Sc$_3$In$_2$GaNiIrPt (Cm) was studied in ML-DFT-r2SCAN, where its states at Fermi level with spin-orbit coupling equals 0.616 per eV per atom. The (110) surface of Li$_2$InAlTe$_4$ (I$\bar{4}$) (from the bulk band edges) was studied in ML-DFT-HSE06, where its electron affinity equals 3.48 eV.